crystal; space group; theory; CBM effective mass [m_e]
hexagonal AlInGaBiO6; P6_3/mmc; ML-r²SCAN; 0.5
orthorhombic Hf(O2)(SO4); Pnma; ML-r²SCAN; 1.6